Output of a DFT surrogate for possibly hypothetical materials (not calculations)

When C16H16N6O8 [C2] is calculated with ML-r²SCAN+rVV10, the bulk modulus is 17.7 GPa.